Values estimated by a neural network for known or invented materials (not calculations)

Within ML-r2SCAN with HSE06 band edges, the InGaAs$_2$(001)–ZrZn$_2$ interface (remark: this method failed a lab check) is found to have a Schottky barrier to the conduction band of -0.18 eV.

Within ML-r2SCAN with HSE06 band edges, TiPt8 on InGaP2(110) (remark: this method failed a lab check) is found to have a Schottky barrier to the conduction band of 0.85 eV.

the cadmium selenide (000$\bar{1}$)–HfRh$_3$ interface was studied in ML-r2SCAN with HSE06 band edges (remark: this method failed a lab check), where its Schottky barrier to the conduction band equals 0.12 eV.

Within ML-r2SCAN with HSE06 band edges, the 3C-SiC(110)–trinickel silicide interface (remark: this method failed a lab check) is found to have a Schottky barrier to the conduction band of 0.64 eV.